According to ML-r²SCAN+rVV10, a stack of two TcO<sub>3</sub>F monolayers (remark: this method failed a lab check) has a separation energy per unit area of 0.277 J/m^2.
At the ML-HSE06 hybrid DFT level, amorphous silicon-arsenic-tellurium (8 at.% Si, 28 at.% As and 64 at.% Te) (remark: a learned potential made the glass) shows a predicted gap without tail states of 1.40 eV.
At the ML-r2SCAN meta-GGA level, a neutral oxygen-site vacancy in monoclinic strontium iridium oxide (SrIrO<sub>3</sub>) (C2/c, monoclinic) (under oxygen-rich conditions) shows a defect formation energy of 2.90 eV.
According to ML-r²SCAN+rVV10, a-Y<sub>20.1</sub>Si<sub>19.3</sub>O<sub>44.2</sub>N<sub>16.4</sub> (remark: a learned potential made the glass) has a Young's modulus of elasticity of 114 GPa.
According to ML-r2SCAN meta-GGA, Sr6Cu5N (P42/n) has a G of 17.5 GPa.
According to ML-r2SCAN meta-GGA, La2Pd2O5 (P42/m) has a direction-averaged coefficient of linear thermal expansion (CLTE) at room temperature of 8.4 ppm/°C.
At the ML model of a learned potential level, a-Sr<sub>26</sub>Si<sub>12.8</sub>Al<sub>3.8</sub>O<sub>57.4</sub> shows a ρ of 3.86 g/cm3.
At the ML-r²SCAN+rVV10 with HSE06 band edges level, TiAl (101) in contact with LiF (110) (rock salt structure) shows an n-SBH of 4.95 eV.
At the ML-r2SCAN meta-GGA level, monoclinic InSi<sub>2</sub>Sn<sub>3</sub>Sr<sub>2</sub> (P2, monoclinic) shows a bulk modulus B<sub>0</sub> of 44.2 GPa.
According to ML-r²SCAN with HSE06 band edges, Al on Si's site in NaSi (C2/c) (remark: further charges may be stable) has an ε(0/-1) − E<sub>v</sub> of 0.68 eV.
According to ML-r²SCAN+U, Ca5VO6 (C2/m) has an electron effective mass of 0.88 m_e.
According to ML-r2SCAN meta-GGA, the AlN (000-1)–ZrIr<sub>2</sub> interface has an interface energy of 1.92 J/m^2.